Estimated by a model fitted to DFT

ML-predicted r2SCAN+rVV10 predicts that Pd(100) with a Zr3O(10-11) overlayer has a work of separation of 4.8 J/m².
ML-predicted r2SCAN+rVV10 predicts that TiO2(100) [P42/mnm] with a CdZnTe2(001) [zincblende (100)] overlayer has a work of separation of 0.4 J/m².